Estimates, from a fitted model

compound | ML-estimated bulk modulus [GPa]
intermetallic Ir$_{0.95}$Nb$_{0.05}$: 350
potassium gallium arsenide (K$_3$Ga$_2$As$_3$): 27
K2NiS2: 27
scandium iodide (ScI$_3$): 14
BiTeAsSe$_2$: 45
intermetallic InFe$_2$: 110
Zr2.86S3.79O0.21: 100
lithium nitride (Li$_2$N$_2$): 47
Sr(HO)$_2$ (P$\bar{3}$m1, #164): 31
intermetallic HfMoFe: 180
Li(FeSb3)4: 90
HgS0.67Se0.33: 56
TaCr$_2$SbS$_8$: 45
Rb(OsSb$_3$)$_4$: 100
samarium gold oxide (SmAuO$_3$): 130
As$_2$Eu$_2$Zn (P6$_3$/mmc, #194): 51
manganese chromium selenide (MnCr$_2$Se$_4$): 71
Cs$_3$CrCd$_2$SCl$_8$: 22
intermetallic HoAlNi: 100
neodymium bismuth oxide (Nd$_4$Bi$_2$O$_9$): 80
Ca(CoAs$_3$)$_4$: 120
intermetallic GaV$_2$: 150
cesium lead tin bromide (CsPb$_{1.94}$Sn$_{0.06}$Br$_5$) (I4/mcm, #140): 13
aluminum molybdenum carbide (AlMo$_2$C) (P6$_3$/mmc, #194): 210
RbZnCo$_3$PO$_7$: 69
LiSrAsS4: 32
intermetallic Mn$_7$Al$_4$Ni$_4$: 110
scandium nitride (Sc$_2$N): 120
lanthanum palladium gallium oxide (LaPd$_{0.41}$Ga$_{0.59}$O$_3$) (Pnma, #62): 160
CsPO$_3$: 24
barium bismuth tungsten oxide (Ba$_3$Bi$_4$W$_3$O$_{18}$): 80
Li2NdO3: 100